Estimated by a model fitted to DFT

With ML-r2SCAN+rVV10, we obtain for Mo2N(001) on Ru(10-10) an ideal work of separation (W_sep) of 4.36 J/m2. With ML-r2SCAN+rVV10, we obtain for P63/mcm Zr5Si3(10-10) on P63/m Si3N4(10-10) (remark: this method failed a lab check: work of separation) an ideal work of separation (W_sep) of 4.05 J/m2. With ML-r2SCAN+rVV10, we obtain for Aem2 Ta3S2(010) on Fm-3m Pd(110) an ideal work of separation (W_sep) of 1.8 J/m2. Calculations on B13C2(0001) on LaRhO3(110) with ML-r2SCAN+rVV10 (remark: this method failed a lab check: work of separation) yield an ideal work of separation (W_sep) of 4.39 J/m2.